{"compound": "Li2Pu3U3O16", "space_group": "Cm", "system": "at 300 K", "method": "ML-r²SCAN+U", "median lifetime (heat carriers) [ps]": 11.0}